# Surrogate-model predictions for materials that may not exist

We ran ML-r²SCAN on the neutral Ni vacancy (V$_{\mathrm{Ni}}$) in S$_{7}$NiSi$_{16}$ in Fm-3m (Ni-rich regime) and found that its formation energy is 2.94 eV.